Approximate values from a learned model for possibly hypothetical materials (not simulated directly)

With ML-HSE06, we obtain for TaSi15B8P8 [C2] an estimated electronic band gap of 0.61 eV.
Calculations on Be2SiSe4 [I-4] with ML-HSE06 yield an estimated electronic band gap of 2.70 eV.
Calculations on Ta2SrSi4O14 [Pc] with ML-G0W0 with spin-orbit coupling yield an estimated electronic band gap of 7.07 eV.
Calculations on Tl4At2Cl2F [C2/m] with ML-HSE06 yield an estimated electronic band gap of 1.52 eV.